Estimates, from a fitted model

For each compound: ML-estimated refractive index; ML-estimated band-gap energy [electron volts]; ML-estimated high-frequency dielectric constant
ReFeF6 is 1.61, 2.38, 2.57
TeS2 is 3.11, 1.82, 8.9
Ag3SnMn3YF16 is 1.53, 4.53, 2.32
Ga4Lu2O9 is 1.93, 4.81, 3.63
Tl2SiCl6 is 1.85, 4.52, 3.53
IrZn3O4F2 is 1.94, 1.63, 4.67
RbDyTe2O8 is 1.83, 3.01, 3.42
Pb0.231Ba0.099Mn0.541Sr0.129F2 is 1.56, 5.53, 2.44
LiAg2SeO3F3 is 1.66, 3.17, 2.79
Mo3TiK2O12 is 1.94, 3.10, 3.71
Sc1.6In0.4O3 [R-3c, rhombohedral] is 2.03, 5.42, 4.04
ZnLiBr3 is 1.80, 5.26, 3.18
Co0.7Zn0.3F4Cs2 is 1.49, 4.30, 2.21
Cs6ZnCd3Se7O27 is 1.66, 4.45, 2.82
Pr2Si4.7Al0.5O3.5N1.3 is 2.91, 1.47, 7.7
Al0.77Ga0.23As is 3.01, 2.19, 8.7
Na2S3W3O16 is 1.85, 3.75, 3.52
NiO0.4S0.6 is 3.15, 0.97, 9.0
Mo5Mg3Gd4O24 is 2.01, 3.84, 4.04
Li2SO3 is 1.57, 6.81, 2.53
Al5Y3S12 is 2.36, 3.41, 5.5
Ge2H6S is 1.83, 5.05, 3.48
KDy7O11 is 1.94, 5.35, 3.69
KYTe2O8 is 1.83, 3.32, 3.44
KNdO2 is 1.87, 5.07, 3.47
Ca10Ti3H4O18 is 1.92, 3.97, 3.68
La6Sc3Nb5O26 is 2.17, 4.03, 4.65
LuLiO2 is 1.85, 6.21, 3.40
BeAlGeO5H [P2_1/c, monoclinic] is 1.71, 6.39, 2.91
LiLaHf2N4 is 2.82, 2.17, 7.4
Co2Al3BaB3O13 is 1.80, 2.92, 3.16
Ga2SiO4.09Br1.85H0.15 is 1.72, 5.29, 2.87